ML estimates for known or invented materials (not calculations)

FeY2S4 (Pnma) / ML-r2SCAN and HSE06 / static εr: 13.8